Calculated results with some random noise added

We ran approximate hybrid DFT (HSE06) on the Mg_Hf-N_O associate in monoclinic hafnium(IV) oxide (space group No. 14) and found that its association energy (isolated defects minus complex) for neutral pair from neutral constituents is 3.16 eV.
We ran approximate hybrid DFT (HSE06) on the Hf_Al-Oᵢ associate in alpha-aluminum(III) oxide (space group No. 167) (remark: the host may rearrange around Hf_Al–O_i(-2)) and found that its association energy (isolated defects minus complex) for (Hf_Al-Oᵢ)⁻² formed from Hf_Al⁰ + Oᵢ⁻² is 1.77 eV.